Approximate values: calculated results with some random noise added.

When Pm-3m SrTiO3(110) on Pnma Sn2S3(101) is treated with approximate r²SCAN+rVV10, the work of separation is about 0.02 J/m².
The shift of the electron barrier for an amorphous Mo$_{0.33}$Si$_{0.67}$ contact on Si (sample 3) with Al at void site 2 of the film, next to 1 Mo and 5 Si atoms, according to approximate HSE06 (VASP, unrelaxed), is -0.55 eV.
Turning to Cd_Al, Cd_Ga or Cd_In at the In$_{0.5}$Al$_{0.5}$As/In$_{0.5}$Ga$_{0.5}$As(001) interface (1.44·10¹⁴ at./cm²), the approximate DFT-r2SCAN segregation energy (from the interior of In0.5Al0.5As) amounts to about -0.15 eV.
The approximate DFT-r2SCAN value of the segregation energy (from the interior of GaP) for the sodium interstitial defect at the interface formed by GaP on the (001) face of silicon (0.84·10¹⁴ at./cm²) is about -0.08 eV.
Using approximate DFT-r2SCAN, we find that the binding energy (positive if they attract) (N_O(-1) + Li_i(+1) → N_O–Li_i(0)) for the N-Li pair (N$_{\mathrm{O}}$–Li$_{\mathrm{i}}$) in m-HfO$_2$ is 0.35 eV.
With exchange and correlation described by approximate DFT-HSE06, the segregation energy (from the interior of Si0.75Ge0.25) for Al_Ge or Al_Si at the Si$_{0.75}$Ge$_{0.25}$/Si(110) interface (1.19·10¹⁴ at./cm²) (remark: the alloy is an ordered stand-in) is about -0.03 eV.
Within approximate r²SCAN (Ansatz, on VASP's structure), the segregation energy from the bulk for Al_Si at the a-Zr$_{0.50}$Si$_{0.50}$/Si contact (plane 2, site 3, 4 Si neighbours, sample 1) comes to about -0.71 eV.
The migration barrier (in all three dimensions) obtained with approximate DFT-HSE06 for interstitial Ta (Ta$_{\mathrm{i}}$) diffusion in anatase TiO$_2$ (net charge +5) (remark: In r2SCAN a form with the displaced host atom further from the guest, or the host further rearranged, lies up to 0.3 eV below the lowest compact form) is 2.48 eV.
Estimated shift of the electron barrier for substitutional B on Si site 1 (4 Si neighbors) in layer 2 of the a-Ti$_{0.50}$(Si,Ge)0.50/Si$_{0.5}$Ge$_{0.5}$ contact (sample 3) (approximate r²SCAN (VASP, relaxed)): 0.22 eV.
We report the approximate r²SCAN+rVV10 with HSE06 band edges electron barrier for a cubic Ag(111)/hexagonal BaNiO3(10-10) stack (remark: this method failed a lab check: a barrier's change between two metals on one substrate) as 0.9 eV.
The predicted segregation energy from the bulk for an amorphous Ni$_{0.50}$Si$_{0.50}$ contact on Si (sample 3) with P at void site 2 of the film, next to 1 Ni and 6 Si atoms, using approximate r²SCAN (VASP, relaxed), is -0.15 eV.
Within approximate DFT-HSE06, the energy relative to the main interface site (as an interstitial, in the interior of Si) for the chlorine interstitial defect at the interface formed by Si$_{0.5}$Ge$_{0.5}$ on the (111) face of silicon (1.95·10¹⁴ at./cm²) (remark: the alloy is an ordered stand-in) comes to about 0.26 eV.
When the S-Si pair (SO–SiGa) in beta-Ga$_2$O$_3$ (C2/m, monoclinic) (remark: S_O–Si_Ga(+7) may not be converged; S_O–Si_Ga(+5) has rearranged away from the named sites; S_O–Si_Ga(+5) may not be converged; the host may rearrange around S_O–Si_Ga(+5); the host may rearrange around S_O–Si_Ga(+7)) is treated with approximate DFT-HSE06, the transition level above valence band (+7/+5) is 0.6 eV.
The approximate DFT-r2SCAN result for the conduction band offset (In0.5Al0.5As less In0.5Ga0.5As) of the In$_{0.5}$Al$_{0.5}$As/In$_{0.5}$Ga$_{0.5}$As(001) interface is 0.73 eV.
Result for BiOBr/Bi$_2$Te$_3$ bilayer, approximate r²SCAN+rVV10 with HSE06 band edges level, electron barrier from the lower sheet into the upper: about 0.32 eV.
For reference, the approximate r²SCAN+rVV10 with HSE06 band edges electron barrier for I4/mmm TiAl3(112) on Pnma GdAlO3(001) (remark: this method failed a lab check: a barrier's change between two metals on one substrate; 4f levels left out) is about 2.52 eV.
The migration barrier (in all three dimensions) obtained with approximate DFT-HSE06 for interstitial Br (Br$_{\mathrm{i}}$) diffusion in bixbyite Sc$_2$O$_3$ (singly negative) (remark: In r2SCAN a form with the displaced host atom further from the guest, or the host further rearranged, lies up to 1.2 eV below the lowest compact form) is about 1.54 eV.
In this work, the electron barrier from the lower sheet into the upper for W$_{0.75}$Mo$_{0.25}$Se$_2$/WSSe bilayer at the approximate r²SCAN+rVV10 with HSE06 band edges level is -0.3 eV.
